| Crystal | Space group | Theory | Predicted minimum direct band gap [eV] |
|---|---|---|---|
| Mg$_{3}$Ni$_{2}$Pb$_{3}$O$_{8}$ | P31m, No. 157 | ML-r2SCAN+U | 1.9 |